In0.375Al0.625As/In0.125Ga0.875As0.8125P0.1875, strained to GaAs (001) by ML-HSE06 + spin-orbit coupling (remark: this method failed a lab check) → valence band offset E_v(In0.375Al0.625As) − E_v(In0.125Ga0.875As0.8125P0.1875) -0.15 eV
RbBiF4 in Pnma by ML-r2SCAN → estimated band gap 5.26 eV
largely disordered Al3Mg/a-HfO2 interface, with 4.5 O/nm² at the interface by ML-r2SCAN (remark: a learned potential made the glass; this method failed a lab check) → effective work function of the metal on the dielectric 3.40 eV
Cu2HgGeTe4 in I-42m, no. 121, (101) slab by ML-r2SCAN+rVV10 → γ_surf 0.50 J/m^2
I-42d MgGeAs2(001) with a Fm-3m Au(111) overlayer by ML-r2SCAN+rVV10 with HSE06 band edges (remark: this method failed a lab check) → n-type SBH 1.02 eV
Na3Sc2YS6 in C2/m by ML-r2SCAN → effective mass of electrons 0.72 m0
C8H8Br2CoN2S2 in C2/c by ML-r2SCAN+rVV10 (remark: without LO-TO splitting) → ω_max(Γ) 3442 1/cm
In0.6875Al0.3125As0.75Sb0.25/Al0.625Ga0.375As0.625Sb0.375, strained to InP (001) by ML-HSE06 + spin-orbit coupling (remark: this method failed a lab check) → valence band offset E_v(In0.6875Al0.3125As0.75Sb0.25) − E_v(Al0.625Ga0.375As0.625Sb0.375) 0.17 eV
Ba5Si2N6 in C2/c, no. 15, (11-1) slab, from the bulk band edges by ML-HSE06 → VBM depth below vacuum 2.01 eV
amorphous Zr0.37Hf0.32Al0.31O1.1N0.5 by ML-r2SCAN+rVV10 (remark: a learned potential made the glass) → formation energy per atom -2.89 eV atom⁻¹
P4_2/mmc PtS(100)/R-3m B(10-11) heterojunction by ML-r2SCAN+rVV10 with HSE06 band edges → valence band offset E_v(PtS) − E_v(B) -0.56 eV
Ti2CoPd5 in Cmcm, no. 63, (001) slab by ML-r2SCAN → γ_surf 1.78 J/m^2